Output of a DFT surrogate for real and hypothetical materials (not simulated directly).

β-(InxGa1−x)2O3 (x = 0.125)/β-AlInxGa1−xO3 (x = 0.25) heterostructure, (010) orientation, at the in-plane lattice constant of β-Ga2O3 by an ML model of a dielectric-dependent hybrid+SOC (remark: this method failed a lab check) => valence band offset of β-In0.25Ga1.75O3 with respect to β-AlIn0.25Ga0.75O3 0.04 eV
β-Al0.75In0.5Ga0.75O3/β-(AlxGa1−x)2O3 (x = 0.125) heterostructure, (001) orientation, at the in-plane lattice constant of β-Al0.5Ga1.5O3 by an ML model of a dielectric-dependent hybrid+SOC (remark: this method failed a lab check) => valence band offset of β-Al0.75In0.5Ga0.75O3 with respect to β-Al0.25Ga1.75O3 0.18 eV
CaSnO3/NaTaxSb1−xO3 (x = 0.25) heterostructure, (001) orientation, at the in-plane lattice constant of SrZr0.25Ti0.75O3 by an ML model of a dielectric-dependent hybrid+SOC (remark: this method failed a lab check) => valence band offset of CaSnO3 with respect to NaTa0.25Sb0.75O3 -0.17 eV
β-AlGaO3/β-Al1.5In0.25Ga0.25O3 heterostructure, (001) orientation, at the in-plane lattice constant of β-Al0.5Ga1.5O3 by an ML model of a dielectric-dependent hybrid+SOC (remark: this method failed a lab check) => valence band offset of β-AlGaO3 with respect to β-Al1.5In0.25Ga0.25O3 0.15 eV